A fitted model's guesses for materials that may not exist (not calculations)

Within ML-r2SCAN+rVV10 with HSE06 band edges, Cmcm FeAl₆(001)/P6₃mc AlN(0001)B, fit 4 (remark: this method failed a lab check) is found to have an E_c − E_F at the interface of 1.85 eV.